# Output of a DFT surrogate for known or invented materials (not first-principles results)

lithium barium phosphate in P31c, (10-12) slab; ML-DFT (r2SCAN); ionization energy 5.63 eV
InAlP (18.75% In)/GaSb, coherently strained to (001)-oriented AlAs0.3125P0.6875; ML-HSE06 + spin-orbit coupling (remark: this method failed a lab check); hole barrier from the first layer into the second -2.10 eV
a-Al2O3-SiO2-HfO2 (23.4 mol% SiO2 and 20.3 mol% HfO2, balance Al2O3); ML-r2SCAN+rVV10 (remark: a learned potential made the glass); density 4.06 g/cm³
zirconium iridium hydride (ZrIrH3) in Cmcm; ML-DFT (r2SCAN); bulk modulus 175 GPa
Immm Nb3B4(001) on Pm-3m CsPbF3(100); ML-r2SCAN+rVV10 (remark: this method failed a lab check); work of separation 1.54 J/m²
calcium selenide in Fm-3m; ML-hybrid DFT (HSE06); electronic permittivity 5.00
a-ZrO2 with a VZr overlayer, with 7 O/nm² at the interface; ML-DFT (r2SCAN) (remark: a learned potential made the glass; this method failed a lab check); effective work function 3.61 eV
W3Cd on amorphous ZrO2; ML-DFT (r2SCAN) (remark: a learned potential made the glass); unrelaxed work of separation 1.36 J/m²